Properties predicted by machine learning for known or invented materials (not calculations)

Formula & Symmetry & Theory & Bulk elastic modulus [GPa] \\
\hline
Ca7LaPd28 & R-3m & ML-DFT-r2SCAN & 120 \\
HgCuCa$_{14}$O$_{16}$ & Pmmm, No. 47 & ML-r²SCAN+U & 116 \\
Pd$_4$Ge & P$\bar{6}$m2, No. 187 & ML-DFT-r2SCAN & 170 \\
Ti5InGa2 & I4/mcm & ML-DFT-r2SCAN & 114 \\